These calculated values have been blurred a little, so none is exact

We ran approximate HSE06 on a C_Al substitution next to a missing Al atom in alpha-Al2O3 (R-3c) (remark: C_Al–v_Al(-4) may not be converged; C_Al–v_Al(-5) may not be converged) and found that its transition level for -4/-5 relative to the VBM is 7.07 eV. We ran approximate HSE06 on the La_Zr substitutional defect paired with a vacancy on the O sublattice at nearest-neighbour distance in HfZrO4 (Pc) (an ordered alloy) and found that its ε(0/-1) referenced to the valence band edge is 4.64 eV. When the 1NN complex of the Al_Zr substitutional defect with interstitial H in monoclinic ZrO2 (P21/c) is calculated with approximate HSE06, the +1/0 level relative to the VBM is 0.13 eV.